Task: estimate the ML-DFT (r2SCAN) result for amorphous Co72B12Fe16 (remark: a learned potential made the glass).
Answer: formation energy 0.05 eV/atom

Task: estimate the ML-HSE06 + SOC result for In0.4375Ga0.5625As0.75P0.25/In0.4375Ga0.5625As0.0625Sb0.9375, strained to InSb (110) (remark: this method failed a lab check).
Answer: electron barrier from the first layer into the second 0.75 eV